Machine-learning estimates, not calculations

hcp Os (0001) on top of monoclinic Nb2Se (001) by surrogate r2SCAN+rVV10 => work of interfacial separation 2.46 J/m^2